Machine-learning estimates for possibly hypothetical materials (not simulated directly):

ML-r²SCAN+U run on Ac4 Mg1 Mo2 O12 (space group C2/m) finished: formation energy = -3.14 eV per atom
ML-DFT-r2SCAN run on C2 Ir3 Rh2 (space group C2/m) finished: formation energy = 0.13 eV per atom
ML-DFT-r2SCAN run on Al3 Cu1 Pt3 (space group Imm2) finished: formation energy = -0.85 eV per atom
ML-DFT-r2SCAN run on Br1 Cu9 Fe2 (space group P4/mmm) finished: formation energy = 0.07 eV per atom
ML-r²SCAN+rVV10 run on La1 S3 Sm1 (space group Cmcm) finished: formation energy = -2.50 eV per atom
ML-DFT-r2SCAN run on As9 Bi4 Cd22 Tl3 (space group P-1) finished: formation energy = -0.09 eV per atom
ML-r²SCAN+rVV10 run on LiBa3LaTeO8 (space group Cmcm) finished: formation energy = -2.72 eV per atom
ML-r²SCAN+D4 run on Mg2 Se1 Te2 Zr2 (space group P4_2/mnm) finished: formation energy = -0.92 eV per atom
ML-r²SCAN+rVV10 run on Al2 Mg1 Te6 Zn2 (space group C2) finished: formation energy = -0.61 eV per atom
ML-vdW-DF3-opt2 run on CaN2 (space group R-3m) finished: formation energy = -0.67 eV per atom
ML-DFT-r2SCAN run on Al2 Au2 Zn1 (space group P-62m) finished: formation energy = -0.33 eV per atom
ML-r²SCAN+rVV10 run on Ca2 Er3 Hf4 Te9 (space group Amm2) finished: formation energy = -1.24 eV per atom